Estimates for ideal, clean interfaces

* I4/mmm WSi2(101) on P21212 As2SO6(001): ML-predicted r²SCAN+rVV10 (remark: this method failed a lab check: work of separation) work per unit area to separate the interface into two free surfaces 0.52 J/m2